Output of a DFT surrogate for known or invented materials (not first-principles results).

ML-HSE06, on the structure from r2SCAN, of the electrons alone, at long wavelengths predicts that Cs12Ba4Mn3Co4O22 (P-1) has an index of refraction of 1.89. ML-HSE06 gives AlCrO3 (R-3) an index of refraction of 2.02. ML-r2SCAN+U and HSE06 predicts that MoO2F (I4/m) has an index of refraction of 2.12. ML-HSE06 predicts that K2NaGaSb2 (Ibam) has an index of refraction of 2.71. ML-HSE06 predicts that Ca2PuO4 (Pbam) has an index of refraction of 1.95. ML-r²SCAN gives K2PdH6 (Fm-3m) an index of refraction of 1.67. ML-r2SCAN+U and HSE06 predicts that K2TeF6 (Fm-3m) has an index of refraction of 1.450. ML-HSE06 predicts that Cr2Ga3AsO9 (P21/c) has an index of refraction of 1.98.